compound & space group & system & functional & remark & result \\
\hline
La4Ti3Zn & Pmm2, no. 25 & - & ML-r²SCAN & - & estimated Eg^SOC 0.00 eV \\
ZnSiAsP & Cc, no. 9 & Nb_{Si} center & ML-DD-RSH-CAM & further charges may be stable & (0/-1) CTL below the CBM 0.54 eV \\